Output of a DFT surrogate for known or invented materials (not first-principles results).

With ML-r²SCAN, we obtain for monoclinic Sr2PdAl in P2_1/m, #11 an E_f of -0.46 eV atom⁻¹. Calculations on hexagonal Y13Hg2Sb5Te3 in P6_3mc, #186 with ML-r²SCAN+rVV10 yield an E_f of -1.18 eV atom⁻¹.